Estimates, from a fitted model

Columns: ML-estimated thermal conductivity [W/(m K)]; ML-estimated Debye characteristic temperature [K]; ML-estimated bulk modulus B [GPa]; ML-estimated volume per atom [Å³ per atom]; ML-estimated Hill shear modulus [gigapascals]
VAu0.05As0.95 5.1 415 130 15.42 79
Tb0.03Nd0.97Cu1.06As2 14.1 265 90 19.61 39.9
Te0.56Se0.44 1.48 154 18.2 30.0 14.2
BaNi4As2 10.8 281 98 16.31 40.8
BiAsSe3 0.62 179 37.9 26.1 17.4
LiI2Cl 0.91 133 13.0 31.2 6.0
ZrH4 [I4_1/amd, no. 141] 18.2 564 90 7.69 51
K0.2Na0.8Pt2S3 [R-3m] 3.63 197 48.7 20.6 19.2
Ni0.99Nb0.01O 23.5 594 189 9.12 90
MgSnSb2 4.02 218 43.9 33.6 17.2
Zr1.1Te0.02S0.98Sb0.9 5.4 319 90 21.6 47.3
AlP0.18Sb0.82 12.2 312 62 27.1 33.3
GaSb0.8Bi0.2 6.5 244 57 29.0 30.5
LaGeP3 2.31 321 64 22.1 36.1
EuCd2Bi2 [P-3m1, no. 164] 1.62 143 36.7 31.0 16.5
Na0.17Sr0.83Os2P2 11.1 293 106 18.01 60